ML-RPBE gives a (022̄1)-oriented surface of Mg₂Ni₃Zn (R3̄m) a RPBE adsorption energy of H of -0.56 eV.
ML-r2SCAN meta-GGA predicts that a (211)-oriented surface of PdIn₂ (I4/mcm) has a H adsorption energy (r2SCAN) of 0.06 eV.
ML-RPBE predicts that the (001) surface of TiSi15Ir14H16 (P4) has a RPBE adsorption energy of C of 2.86 eV.
ML-r2SCAN meta-GGA predicts that a (011̄2)-oriented surface of V₇Cr (R3̄m) has a C adsorption energy (r2SCAN) of 0.19 eV.
ML-BEEF-vdW, on RPBE's structures predicts that a (100)-oriented surface of Ca₃RhGe₇ (Pnma) has a BEEF-vdW hydrogen adsorption energy E_ads of -0.16 eV.
ML-r2SCAN meta-GGA gives a (001)-oriented surface of Dy₁₀Fe₆Hg₄Te₅ (C2/m) a H adsorption energy (r2SCAN) of -0.70 eV.
ML-r2SCAN meta-GGA gives a (110)-oriented surface of GaNi₆Ge₂Rh₃ (Fm3̄m) a NH₂ adsorption energy using the regularized-restored SCAN (r²SCAN) functional of -0.51 eV.
ML-RPBE predicts that a (010)-oriented surface of Y₅MnTl₃BiRh₄ (Cmcm) has a RPBE adsorption energy of O of -1.33 eV.
ML-r2SCAN meta-GGA gives a (213̄0)-oriented surface of V₄CuAuC₂ (P6̄m2) a F adsorption energy (r2SCAN) of -2.18 eV.
ML-r2SCAN meta-GGA predicts that a (001)-oriented surface of Ni₇ScSi₈ (P1̄) has a H adsorption energy (r2SCAN) of -0.47 eV.
ML-RPBE predicts that a (0001)-oriented surface of Hf₃Cu₂ (R3̄m) has an E_ads of CO (RPBE) of -2.28 eV.
ML-RPBE gives a (100)-oriented surface of InMo₆S₈ (P1) an E_ads of OH (RPBE) of 0.12 eV.
an ML model of the study of adsorption in HSE06+D4 (starting from r2SCAN's structures) gives a (101̄0)-oriented surface of Tm₅PdSn₃ (P6₃/mcm) a C* adsorption energy ΔE_ads (hybrid DFT, HSE06+D4) of 1.96 eV.
ML-r2SCAN meta-GGA gives a (110)-oriented surface of Pt₈Zn₂Sn (Fm3̄m) a F adsorption energy (r2SCAN) of -0.06 eV.
an ML model of the study of adsorption in HSE06 (starting from r2SCAN+rVV10's structures) predicts that a (100)-oriented surface of Pb₂MnO₅ (C2/m) has an E_ads(C) from HSE06 of 4.36 eV.
an ML model of the study of adsorption in HSE06 (starting from r2SCAN's structures) gives a (101̄0)-oriented surface of Li₇FeCu₇Sb₈ (P6₃mc) an E_ads(H) from HSE06 of -0.15 eV.
ML-RPBE gives a (213̄0)-oriented surface of Er₃Zr₇InN₃ (P31m) a RPBE adsorption energy of O of -3.37 eV.
ML-RPBE gives a (411)-oriented surface of TaMn₁₂ (I4/mmm) a RPBE adsorption energy of Cl of -1.88 eV.
ML-RPBE gives a (011̄8)-oriented surface of Zr₂SiSe₂ (R3̄m) a RPBE adsorption energy of N of -0.27 eV.
ML-RPBE gives a (110)-oriented surface of CsMo₃O₆ (P4₁) a RPBE adsorption energy of O of -0.27 eV.
ML-r2SCAN meta-GGA predicts that the (101) surface of Ti2PtCu (P21/m) has a H adsorption energy (r2SCAN) of -0.91 eV.
ML-RPBE gives a (010)-oriented surface of MnRh₆Al₅ (Cmmm) an E_ads of CH₃ (RPBE) of 0.94 eV.
ML-RPBE gives the (51-1) surface of Pt8Bi2Sn (C2/m) a RPBE adsorption energy of O of 1.46 eV.
an ML model of the study of adsorption in HSE06 (starting from r2SCAN's structures) predicts that a (202̄1)-oriented surface of Hf₆SnBi₂ (P6̄2m) has a NH₃ adsorption energy (HSE06) of -1.39 eV.